These notes report only estimates from a machine-learned model of what the named methods would give, not calculations or measurements. Some random noise has been added.

For a vacancy with three N on neighbouring lattice sites in diamond-cubic Ge (Fd-3m, no. 227) with vanadium at an interstitial site attached, the ML-estimated DFT-HSE06 trapping energy (energy released when the neutral cluster binds one more neutral interstitial) is 3.57 eV.
For the relaxed work of separation (impurity left on the energetically preferred surface) for the Rh(111)-on-Al2O3(0001) (corundum type) interface carrying Cl at a coverage of 0.62 ML (remark: not checked against measurements), the ML-estimated DFT-r2SCAN value is about 0.38 J/m^2.
Note on the Ru(0001)/B-type pentoxide-type Nb2O5(111) interface with 7.9 atoms of S per square nanometre (remark: this method failed a lab check: a work of adhesion's change between two substrates): work of separation after relaxation with ML-estimated r²SCAN+rVV10 is 0.4 J/m^2.
Modelling Zn at an interstitial site at the buried interface of V-covered Si(110) (remark: an idealized interface) with ML-estimated DFT-r2SCAN, one finds that the bulk-to-interface transfer energy (dopant energy at the best interface site minus that in the semiconductor) is -1.7 eV.
For one Be atom in place of a host Si atom where amorphous Al2Mg2O5 meets Si(001) (remark: an idealized interface; a learned potential made the glass), we find the ML-estimated DFT-r2SCAN segregation energy per atom (most stable interface position minus a position inside the semiconductor) to be -0.8 eV.
